# Output of a DFT surrogate for materials that may not exist (not calculations)

YIr (space group Pm-3m) was studied in ML-PBEsol + SOC, where its resistivity at 300 K equals 6.8 μΩ cm.
Within ML-r2SCAN, Ca3Ti5F26 (space group Aea2) (remark: without LO-TO splitting) is found to have a top optical phonon of 725 cm⁻¹.
Im-3m V(100) on I4/mmm Ba4As2O(001) was studied in ML-r2SCAN+rVV10 with HSE06 band edges (remark: this method failed a lab check), where its electron barrier equals -0.17 eV.
Within ML-r2SCAN, BaSc2Al5 (space group P63/mmc) is found to have a plasma frequency of 2.93 eV.
Within ML-r2SCAN, a Zr3Au contact to 4H-SiC(000-1) is found to have an interface energy of 1.03 J/m².
Within ML-HSE06, amorphous Te-Si-Se-Ge (29 at.% Si, 15 at.% Se and 12 at.% Ge, balance Te) (remark: a learned potential made the glass) is found to have an estimated gap without tail states of 1.81 eV.
orthorhombic Bi2SiO5(110) with an orthorhombic Y3GaO6(110) overlayer was studied in ML-r2SCAN+rVV10 with HSE06 band edges, where its valence offset (film less substrate) equals -0.25 eV.
Nb4CrGe3 (space group I4/mcm) was studied in ML-r2SCAN, quasi-harmonic to first order, where its mean linear thermal expansion at 300 K by r2SCAN equals 8.5 10⁻⁶/K.
Within ML-r2SCAN+rVV10, a rhombohedral CaGa2As2(10-14)/rhombohedral BaTiO3(11-20) stack (remark: this method failed a lab check) is found to have a work of separation of 0.97 J/m².
Within an ML model of a dielectric-dependent hybrid + SOC, the PbTiO3/BaTi0.25Hf0.75O3 heterojunction on PbSn0.75Ti0.25O3(001) (remark: this method failed a lab check) is found to have a hole barrier from the first layer into the second of 1.25 eV.
Within ML-r2SCAN+rVV10, a cubic PbSe(111)/orthorhombic P2O5(100) stack (remark: this method failed a lab check) is found to have a work of separation of 0.12 J/m².
Within ML-r2SCAN with hybrid band edges, an a-Hf0.7Ge0.3O2 gate dielectric on 4H-SiC (remark: a learned potential made the glass; this method failed a lab check) is found to have an electron barrier of 0.83 eV.